amorphous La66Hf24Te6Zr4 oxide | ML-r2SCAN+rVV10 (remark: a learned potential made the glass) | energy of formation: -3.58 eV per atom